Estimates, from a fitted model

ML-estimated cell parameter c [nm]:
Tl4GeS3 (P4/ncc, No. 130): 1.019
PrSb2Au4 (I4/mmm, No. 139): 1.472
CeBi0.75Cr0.25O2 (R-3m, No. 166): 1.865
GaLaLi (P63mc, No. 186): 0.711
CdSn2Na2S6 (I4/mcm, No. 140): 1.603
Sn3P8 (R-3m, No. 166): 1.237
TiMg3 (P-3c1, No. 165): 0.952
KCaSr2B2O6F (P-31c): 1.098